| compound | symmetry | functional | below-bandgap Fresnel reflectance |
|---|---|---|---|
| half-Heusler ZnLiP | - | ML-r²SCAN | 0.244 |
| orthorhombic Mo<sub>2</sub>Cu<sub>3</sub>O<sub>7</sub> | Fmmm | ML-PBEsol+U | 0.226 |
| triclinic InMg<sub>2</sub>PO<sub>6</sub> | P1 | ML-HSE | 0.081 |
| Mg3B2As2N2 | P21/c | ML-r²SCAN+rVV10 and PBEsol+U | 0.209 |